{"compound": "LiRbSe", "space_group": "No. 129", "method": "ML-r²SCAN+rVV10", "remark": "without LO-TO splitting", "highest-frequency Γ mode without LO–TO splitting [cm-1]": 361}